the hafnium platinum aluminum silicide Hf2Pt4AlSi in Amm2 was studied in ML-r²SCAN (remark: probably metallic, and in good metals electrons carry most of the heat), where its minimal lattice thermal conductivity (k_min) equals 0.814 W/m·K.